Rough figures, taken from calculations and perturbed at random

crystal	space group	system	method	remark	binding energy of the complex (positive means attraction) for La_Al[+1] + V_O[+2] ⇌ (La_Al-V_O)[+3] [eV]
α-alumina	R-3c, no. 167	V_O-La_Al complex	approximate HSE06	a lower state of La_Al–v_O(+3) may be missing	2.17